Predictions of a model fitted to DFT for materials that may not exist (not first-principles results)

| Crystal | Symmetry | Case | Method | Remark | Acceptor level (0/-) above E_v [eV] |
|---|---|---|---|---|---|
| AgCuCdSiTe₄ | I4̄ | cadmium vacancy | ML-r²SCAN with HSE06 band edges | further charges may be stable | 0.05 |
| MgNiO₃ | Pnma | interstitial magnesium | ML-r²SCAN with HSE06 band edges | further charges may be stable | 1.54 |
| Sr₃P₄ | Fdd2 | carbon incorporated on the phosphorus sublattice | ML-HSE | further charges may be stable | 1.24 |
| ScGa3N4 | Cm | Co on Ga's site | ML-r²SCAN with HSE06 band edges | further charges may be stable | 2.00 |
| lanthanum metaborate (LaB₃O₆) | C2/c | silicon incorporated on the boron sublattice | ML-r²SCAN with HSE06 band edges | further charges may be stable | 4.90 |
| LiCd₂InS₄ | I4̄2m | chromium incorporated on the indium sublattice | ML-r²SCAN with HSE06 band edges | further charges may be stable | 2.27 |
| Sm4Ta2Zn2O13 | R-3m | Cl on O's site | ML-r²SCAN with HSE06 band edges | further charges may be stable; 4f levels left out | 4.47 |
| Ge₃WN₆ | P1 | niobium incorporated on the tungsten sublattice | ML-HSE | further charges may be stable | 0.73 |
| PbTe | Fm-3m | N on Te's site | ML-HSE | further charges may be stable | 0.00 |
| SrZnPF | P4/nmm | lithium incorporated on the strontium sublattice | ML-r²SCAN with HSE06 band edges | further charges may be stable | 0.03 |
| ekanite (Ca₂ThSi₈O₂₀) | - | tantalum incorporated on the thorium sublattice | ML-HSE | further charges may be stable | 6.53 |
| HfSnSi2O7 | C2 | Nb on Hf's site | ML-r²SCAN with HSE06 band edges | further charges may be stable | 2.70 |
| gallium(III) arsenide (GaAs) | F4̄3m | germanium incorporated on the arsenic sublattice | ML-r²SCAN with HSE06 band edges | further charges may be stable | 0.05 |
| SrCu₂TePbCl₆ | P1̄ | silver incorporated on the lead sublattice | ML-r²SCAN+rVV10 with HSE06 band edges | further charges may be stable | 0.69 |
| LiTbS2 | P42/mnm | Li vacancy | ML-HSE | further charges may be stable; 4f levels left out | 0.22 |
| Li₃PO₃ | I4̄3m | lithium on the phosphorus site | ML-r²SCAN with HSE06 band edges | further charges may be stable | 1.99 |
| Ba2La(CO3)2F3 | Pbcn | O vacancy | ML-HSE | further charges may be stable | 6.19 |
| barium selenate (BaSeO₄) | P2₁/c | interstitial selenium | ML-HSE | further charges may be stable | 4.10 |
| Mg₂NbN₃ | C2/c | carbon incorporated on the nitrogen sublattice | ML-HSE | further charges may be stable | 0.48 |
| germanium(II) oxide (GeO) | Pca2₁ | gallium incorporated on the germanium sublattice | ML-DD-RSH-CAM | further charges may be stable | 1.34 |
| KTbS2 | R-3m | P on S's site | ML-r²SCAN+rVV10 with HSE06 band edges | further charges may be stable; 4f levels left out | 1.30 |
| BiSi₃As₂ | P1 | silicon vacancy | ML-r²SCAN with HSE06 band edges | further charges may be stable | 0.41 |
| Rb3Cu3As2 | R-3m | Ni on As's site | ML-HSE | further charges may be stable | 1.03 |
| Zn2(C2O4)Se2·2H2O | C2/m | N on O's site | ML-DD-RSH-CAM | further charges may be stable | 3.86 |